Values estimated by a neural network

LiTa3O8 (C2/c)
functional: ML-r²SCAN+rVV10
estimated band gap: 3.94 eV

NaPdSe2 (C2/m)
functional: ML-r²SCAN+rVV10
estimated band gap: 0.13 eV

Li2Pt3P (P4332)
functional: ML-r²SCAN
estimated band gap: 0.00 eV

Al16Zn7TiCo8Se24S8 (P1)
functional: ML-r²SCAN
estimated band gap: 0.55 eV

SiAs (P-3m1)
functional: ML-r²SCAN
estimated band gap: 0.71 eV

TaGa (Pnma)
functional: ML-GGA-PBEsol
estimated band gap: 0.00 eV

FrLiTiS3 (Cc)
functional: ML-r²SCAN
estimated band gap: 1.79 eV

MoNiTl3 (P2/m)
functional: ML-r²SCAN
estimated band gap: 0.00 eV